Neural-network predictions for materials that may not exist (not first-principles results).

compound, space group, functional, electron effective mass m* [m₀]
FeS6F2, P-1, ML-r2SCAN+rVV10, 2.00
Ti2CoSb2RhO12, P-1, ML-r2SCAN+U, 6.0
W16Zr8O63Se, R3, ML-r2SCAN, 2.38
C8H22I6N2In2, P-31c, ML-r2SCAN+rVV10, 0.78
Be3Na6Si2GeSe12, Cm, ML-r2SCAN+rVV10, 0.75
RhBiO3, C2/c, ML-r2SCAN, 0.92
VSrBi2O6, P4mm, ML-r2SCAN+U, 0.76
AgBSe2, Pna2_1, ML-r2SCAN+rVV10, 0.230
Zn2Ge5Si3O18, P-6, ML-r2SCAN, 0.45
Mo2IrInO8, C2, ML-r2SCAN+U, 2.74
Fe2SBr2, Pnma, ML-r2SCAN+rVV10, 6.4
PCl2F2, P6_322, ML-r2SCAN+U+rVV10, 3.4
C26H42F4N4O, P1, ML-r2SCAN+rVV10, 8.9
Ba3LiYTi3S11, Imma, ML-r2SCAN, 0.56
TiAg2KCl6, P-1, ML-r2SCAN+U+rVV10, 6.5
Mg7Ca25O32, P4_332, ML-r2SCAN, 0.59